| compound | space group | system | method | remark | result |
|---|---|---|---|---|---|
| Ca7PdTi16O40 | Pm | - | ML-r²SCANh | - | energy of formation -3.32 eV/atom |
| Fm-3m TiN(100) on P-4m2 AlInP2(112) [zincblende (110)] | - | - | ML-r²SCAN+rVV10 | this method failed a lab check | work of separation 0.84 J/m² |
| Mg2BiAs | P21/c | - | ML-r²SCAN+rVV10 | - | mean lattice thermal conductivity with one isotope of each element at 300 K by the Boltzmann equation in r2SCAN 1.46 W/(m K) |
| bcc Cr | - | Ag at infinite dilution | ML-r²SCAN | - | heat of solution from its element 1.91 eV |